ML-r2SCAN+rVV10 with HSE06 band edges predicts that monolayer SnSe on Pb(100) (remark: this method failed a lab check) has a Schottky barrier Φ_n of 0.65 eV.